Predictions of a model fitted to DFT for known or invented materials (not simulated directly):

According to ML-r2SCAN with hybrid band edges, ML WS2 covered by a-Si0.8Ti0.2O2 (remark: a learned potential made the glass; this method failed a lab check) has a conduction band offset (CBO, barrier for electrons) of 1.5 eV.

At the ML-r2SCAN level, LuPO4 in Cmcm (remark: without LO-TO splitting) shows a highest optical phonon frequency at Γ of 1143 cm⁻¹.

According to ML-r2SCAN+rVV10, a (112)-oriented surface of Er12Pu7PaTe24 in P1 has a WF of 3.5 eV.

At the ML-r2SCAN level, Au and Y on each other's sites in SrAuY in P-62m (charge: 0) shows an energy cost of swapping two nearby atoms of 1.9 eV.

At the ML-HSE06 level, Co on Ge's site in KCuGeS3 in C2/c (remark: further charges may be stable) shows a (1+/0) CTL above the VBM of 0.0 eV.

According to ML-r2SCAN, TiAl7 in Fm-3m has a shear modulus G of 39 GPa.

According to ML-r2SCAN+rVV10, TeO2(101) deposited on InGaO3(0001) (remark: this method failed a lab check) has a work of separation of 0.9 J m⁻².

According to ML-r2SCAN, glassy Y2O3-ZnO (46.2 mol% ZnO, balance Y2O3) (remark: a learned potential made the glass) has an ε_s of 17.